Machine-learning estimates, not calculations

HoMg(110) (Pm-3m) on Cu6Sn5(001) (C2/c) was studied in ML-r2SCAN+rVV10, where its work per unit area to separate the interface into two free surfaces equals 2.6 J/m2.